Values estimated by a neural network (not simulated directly).

compound, space group, theory, bulk modulus [GPa]
Zn3Be3Se4S2, P1, ML-r²SCAN+D4, 77
Tm9H11S8, R-3m, ML-r²SCAN+rVV10, 99
BeRu3V2, P4/mmm, ML-r2SCAN meta-GGA, 264
cadmium thioindate (CdIn2S4), P-42m, ML-r2SCAN meta-GGA, 36.3
TiTa10Nb3C7, P3m1, ML-r2SCAN meta-GGA, 258
Ag8Ga4ZnHf, P42/mmc, ML-r2SCAN meta-GGA, 103
CoFeInNbSi2, Cmcm, ML-r2SCAN meta-GGA, 142
Li8H7NO6, P21/m, ML-r²SCAN+rVV10, 36.3
Co2Rh4NiGe, P4/mmm, ML-r2SCAN meta-GGA, 224
RhPdAuSi, Pmmm, ML-r2SCAN meta-GGA, 200
C2H6N4NaO4P, C2/c, ML-r²SCAN+rVV10, 26.8
Cu8Ni4Sr, I4/mmm, ML-r2SCAN meta-GGA, 135